Estimates, from a fitted model

Columns: ML-estimated bulk modulus [gigapascals]; ML-estimated highest phonon frequency [cm⁻¹]; ML-estimated Debye θ [K]; ML-estimated atomic volume [Å³ per atom]; ML-estimated formation enthalpy [eV/atom]
ZrSr6O8 is 90 549 427 16.73 -3.3
Ho0.98Ce0.02 (space group P63/mmc, No. 194) is 41 133 188 31.2 -0.08
PbLa3C is 62 289 222 28.6 -0.60
lutetium hafnate (Lu2Hf2O7) is 180 809 444 12.70 -3.8
NaH2 is 17 1291 474 11.94 -0.20
La5S7 is 80 285 288 24.3 -2.5
Al2Ho2SrO7 is 180 759 583 11.20 -3.7
AlMo2 is 210 370 501 15.17 -0.20
CsAs3 is 12 314 131 36.0 -0.32
ZrGd4Si4O16 is 160 1013 494 12.58 -3.6
ZnAl0.47Ga1.53O4 is 200 722 589 10.18 -2.4
Ni2Mo3C0.49N0.51 is 340 626 497 12.11 -0.16
Ba0.97Fe0.03CO3 is 52 1534 323 14.88 -2.5
Ho0.9Tm0.1PO4 is 150 1065 501 11.91 -3.4
Ca0.873Dy0.097Ti0.52Si1.5O5 (space group C2/c, No. 15) is 130 1069 610 11.93 -3.3
Au0.65Pd0.35Te2 is 50 173 178 26.3 -0.14